# Predictions of a model fitted to DFT for materials that may not exist (not simulated directly)

Crystal  Theory  Remark  Result
GaAs0.3125P0.6875/GaAs on AlAs(001)  ML-HSE06 with spin–orbit coupling  this method failed a lab check  valence band discontinuity ΔE_v (positive if higher in GaAs0.3125P0.6875) -0.2 eV
MgS0.9375Se0.0625/In0.125Al0.5625Ga0.3125As heterojunction, strained to GaAs (110)  ML-HSE06 with spin–orbit coupling  this method failed a lab check  valence band discontinuity ΔE_v (positive if higher in MgS0.9375Se0.0625) -2.3 eV
In0.125Ga0.875As/In0.3125Ga0.6875P heterojunction, strained to In0.75Al0.25P (110)  ML-HSE06 with spin–orbit coupling  this method failed a lab check  valence band discontinuity ΔE_v (positive if higher in In0.125Ga0.875As) 0.4 eV
InAs0.875Sb0.125/In0.5625Al0.3125Ga0.125As0.8125Sb0.1875 heterojunction, strained to In0.25Al0.75Sb (001)  ML-HSE06 with spin–orbit coupling  this method failed a lab check  valence band discontinuity ΔE_v (positive if higher in InAs0.875Sb0.125) 0.0 eV
AlAs0.25Sb0.75/In0.4375Ga0.5625Sb heterojunction, strained to InAs (001)  ML-HSE06 with spin–orbit coupling  this method failed a lab check  valence band discontinuity ΔE_v (positive if higher in AlAs0.25Sb0.75) -0.7 eV
GaN/In0.1875Al0.8125N heterojunction, strained to Al0.625Ga0.375N (0001)  ML-HSE06 with spin–orbit coupling  this method failed a lab check  valence band discontinuity ΔE_v (positive if higher in GaN) 0.3 eV
GaAs0.6875Sb0.3125/Zn0.4375Cd0.4375Mg0.125Se heterojunction, strained to InP (001)  ML-HSE06 with spin–orbit coupling  this method failed a lab check  valence band discontinuity ΔE_v (positive if higher in GaAs0.6875Sb0.3125) 1.3 eV
Al0.6875Ga0.3125P/Al0.5625Ga0.4375As heterojunction, strained to GaP (001)  ML-HSE06 with spin–orbit coupling  this method failed a lab check  valence band discontinuity ΔE_v (positive if higher in Al0.6875Ga0.3125P) -0.8 eV
Si0.125Ge0.875/In0.3125Ga0.6875As heterojunction, strained to Si0.875Sn0.125 (110)  ML-HSE06 with spin–orbit coupling  this method failed a lab check  valence band discontinuity ΔE_v (positive if higher in Si0.125Ge0.875) 0.3 eV
In0.375Ga0.625As0.875P0.125/Al0.125Ga0.875As heterojunction, strained to GaAs (001)  ML-HSE06 with spin–orbit coupling  this method failed a lab check  valence band discontinuity ΔE_v (positive if higher in In0.375Ga0.625As0.875P0.125) 0.2 eV
GaAs/In0.6875Ga0.3125As0.1875P0.8125 heterojunction, strained to AlAs0.4375P0.5625 (001)  ML-HSE06 with spin–orbit coupling  this method failed a lab check  valence band discontinuity ΔE_v (positive if higher in GaAs) 0.3 eV
InAs/GaAs0.875Sb0.125 heterojunction, strained to In0.375Ga0.625As (001)  ML-HSE06 with spin–orbit coupling  this method failed a lab check  valence band discontinuity ΔE_v (positive if higher in InAs) 0.0 eV